Surrogate-model predictions

| Formula | Case | Functional | Association energy for (Cuᵢ-vanadiumᵢ)[5+] from Cuᵢ[2+] + vanadiumᵢ[3+] (> 0 is attractive) [eV] |
|---|---|---|---|
| zinc monoxide | interstitial vanadium paired with interstitial Cu | ML-HSE06 | -1.88 |